Estimates, from a fitted model

Columns: ML-estimated bandgap [eV]; ML-estimated volume per atom [Å^3]; ML-estimated thermal conductivity [W/(m K)]
BeCa2N2: 2.21 14.68 5.4
CsFe2SbO5: 2.10 15.32 2.51
Ta2H4PbBrN5: 2.37 13.39 1.89
HgBr0.2Cl0.8 (I4/mmm, #139): 3.13 27.8 0.458
KInS1.8O0.2: 2.93 26.6 1.32
Ta6Mo3Se3Cu7S19: 1.03 19.42 1.85
LaAgSnS4 (Ama2, #40): 2.02 23.2 0.77
Pnma Sb2Se1.83S1.17: 1.30 26.0 1.00
Na2HgSe2: 1.78 25.5 0.79
C6H3TiSe2: 1.85 15.01 3.35
I4/mmm Sr2CuO2F2: 2.12 14.16 4.11
Mg2BN2I: 4.20 17.93 4.20
TbAuCl6: 2.24 27.9 1.07
AlAs0.9Sb0.1: 1.93 23.3 25.4
Rb2Gd2Sb2S9: 2.06 26.8 0.88
AsPdS3: 1.82 21.7 5.2
CeIn3S5.75Te0.25: 1.24 23.3 0.89
NaGaGe3Se7.3S0.7: 2.42 26.2 0.70
AuBrO: 1.30 20.8 2.37
Tl2Ag12Ge2Se9S2: 1.08 23.1 0.169
Cu11P6O26: 2.77 11.02 3.55
EuNi3Sn4O12: 2.75 11.27 5.2
Pr6O4ClN3: 2.41 17.72 2.20
TeCl4O15: 5.48 15.05 1.77